Predictions of a model fitted to DFT (not first-principles results)

ML-r2SCAN+rVV10 predicts that amorphous germanium-tellurium-sulfur (34 at.% Ge, 28 at.% Te and 38 at.% S) (remark: a learned potential made the glass) has a mean coordination of 2.7.
ML-r2SCAN+rVV10 gives amorphous Sb69Te31 (remark: a learned potential made the glass) a mean coordination of 2.9.
ML-r2SCAN+rVV10 gives amorphous titanium-indium-arsenic-selenium (37 at.% Ti, 13 at.% In, 21 at.% As and 29 at.% Se) (remark: a learned potential made the glass) a mean coordination of 6.5.
ML-DFT (r2SCAN) gives zirconium-calcium-titanium metallic glass (45 at.% Zr, 34 at.% Ca and 21 at.% Ti) (remark: a learned potential made the glass) a mean coordination of 12.1.
ML-r2SCAN+rVV10 predicts that amorphous lanthanum-selenium-sulfur (24 at.% La, 18 at.% Se and 58 at.% S) (remark: a learned potential made the glass) has a mean coordination of 4.2.
ML-r2SCAN+rVV10 gives amorphous silicon-carbon-oxygen-hydrogen (45 at.% Si, 32 at.% C, 15 at.% O and 8 at.% H, 2.449 g/cc) (remark: a learned potential made the glass; the potential biases the coordination) a mean coordination of 3.7.
ML-r2SCAN+rVV10 predicts that amorphous Ge12P17Te71 (remark: a learned potential made the glass) has a mean coordination of 2.5.
ML-r2SCAN+rVV10 predicts that amorphous indium-germanium-tellurium-selenium (16 at.% In, 14 at.% Ge, 21 at.% Te and 49 at.% Se) (remark: a learned potential made the glass) has a mean coordination of 2.9.
ML-r2SCAN+rVV10 gives amorphous C78Mg8H14 at 3.199 g/cm³ (remark: a learned potential made the glass; the potential biases the coordination) a mean coordination of 4.0.
ML-r2SCAN+rVV10 gives amorphous germanium-arsenic-tellurium-sulfur (6 at.% Ge, 31 at.% As, 45 at.% Te and 18 at.% S) (remark: a learned potential made the glass) a mean coordination of 2.5.
ML-DFT (r2SCAN) predicts that amorphous tungsten-platinum-silicon (55 at.% W, 4 at.% Pt and 41 at.% Si) (remark: a learned potential made the glass) has a mean coordination of 11.8.
ML-DFT (r2SCAN) predicts that amorphous Co61P9B18W12 (remark: a learned potential made the glass) has a mean coordination of 11.8.
ML-r2SCAN+rVV10 predicts that amorphous germanium-silicon-tellurium-selenium (15 at.% Ge, 13 at.% Si, 21 at.% Te and 51 at.% Se) (remark: a learned potential made the glass) has a mean coordination of 2.6.
ML-r2SCAN+rVV10 predicts that amorphous C44H48Si8 at 1.929 g/cm³ (remark: a learned potential made the glass; the potential biases the coordination) has a mean coordination of 3.7.
ML-r2SCAN+rVV10 gives amorphous C78Ti22 at 2.324 g/cm³ (remark: a learned potential made the glass; the potential biases the coordination) a mean coordination of 3.8.
ML-r2SCAN+rVV10 gives amorphous germanium-silicon-selenium (58 at.% Ge, 14 at.% Si and 28 at.% Se) (remark: a learned potential made the glass) a mean coordination of 3.4.
ML-DFT (r2SCAN) predicts that iron-cobalt-boron-phosphorus metallic glass (61 at.% Fe, 4 at.% Co, 14 at.% B and 21 at.% P) (remark: a learned potential made the glass) has a mean coordination of 11.3.
ML-r2SCAN+rVV10 gives amorphous Si64N36 at 1.854 g/cm³ (remark: a learned potential made the glass; the potential biases the coordination) a mean coordination of 3.5.
ML-r2SCAN+rVV10 gives amorphous hafnium-silicon (45 at.% Hf and 55 at.% Si) (remark: a learned potential made the glass) a mean coordination of 10.7.
ML-r2SCAN+rVV10 gives a-B₀.₅₄₂N₀.₄₅₈:H (17 at.% H, 2.568 g/cc) (remark: a learned potential made the glass; the potential biases the coordination) a mean coordination of 3.6.
ML-r2SCAN+rVV10 predicts that amorphous germanium-antimony-tellurium-selenium (4 at.% Ge, 52 at.% Sb, 26 at.% Te and 18 at.% Se) (remark: a learned potential made the glass) has a mean coordination of 2.8.
ML-r2SCAN+rVV10 gives amorphous hafnium-sulfur (18 at.% Hf and 82 at.% S) (remark: a learned potential made the glass) a mean coordination of 3.3.
ML-r2SCAN+rVV10 predicts that amorphous Si30Ge5Te2Se63 (remark: a learned potential made the glass) has a mean coordination of 2.7.
ML-DFT (r2SCAN) gives Zr₇NiB₂ metallic glass (remark: a learned potential made the glass) a mean coordination of 11.7.
ML-DFT (r2SCAN) predicts that amorphous Ge37Co35Zr28 (remark: a learned potential made the glass) has a mean coordination of 11.1.
ML-r2SCAN+rVV10 predicts that amorphous Nb14Se70Te16 (remark: a learned potential made the glass) has a mean coordination of 2.7.
ML-r2SCAN+rVV10 predicts that amorphous germanium-tellurium-sulfur (14 at.% Ge, 50 at.% Te and 36 at.% S) (remark: a learned potential made the glass) has a mean coordination of 2.4.
ML-r2SCAN+rVV10 predicts that amorphous Li26Se65S9 (remark: a learned potential made the glass) has a mean coordination of 3.2.
ML-DFT (r2SCAN) gives cobalt-zirconium-boron-phosphorus metallic glass (52 at.% Co, 13 at.% Zr, 4 at.% B and 31 at.% P) (remark: a learned potential made the glass) a mean coordination of 10.8.
ML-DFT (r2SCAN) predicts that titanium-cobalt-tantalum-boron metallic glass (44 at.% Ti, 18 at.% Co, 15 at.% Ta and 23 at.% B) (remark: a learned potential made the glass) has a mean coordination of 12.0.
ML-r2SCAN+rVV10 predicts that amorphous Ge39Sn9Te52 (remark: a learned potential made the glass) has a mean coordination of 3.0.
ML-DFT (r2SCAN) gives cobalt-gallium-boron metallic glass (83 at.% Co, 7 at.% Ga and 10 at.% B) (remark: a learned potential made the glass) a mean coordination of 12.3.